Task: estimate the ML-HSE result for the (0 0 1) surface of SrNa$_2$S$_2$ (I4$_1$/amd) (from the bulk band edges).
Answer: ionization energy 5.06 eV